Surrogate-model predictions

wurtzite AlN in P63mc, As on N's site next to C on N's site | estimated HSE06 (remark: shallow levels aren't counted) | transition level above valence band (+3/+2) 0.58 eV
β-gallia in C2/m, boron-tantalum pair (B_Ga–Ta_Ga) | surrogate HSE06 | binding energy (positive if they attract) (B_Ga(0) + Ta_Ga(0) → B_Ga–Ta_Ga(0)) 0.27 eV